Task: estimate the ML-r2SCAN result for a (0 0 1)-oriented surface of triclinic Ge13Al2 in P-1.
Answer: r²SCAN ΔE_ads(H) -0.33 eV

Task: estimate the ML-r2SCAN result for a (10-14)-oriented surface of rhombohedral Zr2Pt3Al in R-3m.
Answer: r²SCAN ΔE_ads(S) -2.93 eV

Task: estimate the ML model of the study of adsorption in HSE06+D4 (starting from r2SCAN's structures) result for a (2 0 1)-oriented surface of orthorhombic Mn2Zn5Ga in Pbam.
Answer: HSE06+D4 adsorption energy of fluorine -0.74 eV

Q: What does an ML model of the study of adsorption in HSE06+D4 (starting from r2SCAN's structures) give for the (110) surface of Hf3WOs2N in Fd-3m?
A: The HSE06+D4 adsorption energy of oxygen is -2.92 eV.